These calculated values have been blurred a little, so none is exact

Task: estimate the approximate HSE06 result for the 1NN complex of the Ba_Hf substitutional defect with Sn substituting for Hf in monoclinic HfO2 (remark: the host may rearrange around Ba_Hf–Sn_Hf(0); the host may rearrange around Ba_Hf(0)).
Answer: complex binding energy, Ba_Hf(0) + Sn_Hf(0) → Ba_Hf–Sn_Hf(0) 0.73 eV